crystal & space group & theory & predicted absorption onset relative to the band gap [eV] \\
\hline
Rb2Sc4Te7 & C2/m & ML-r2SCAN+rVV10 shifted to the HSE06 gap & 0.612 \\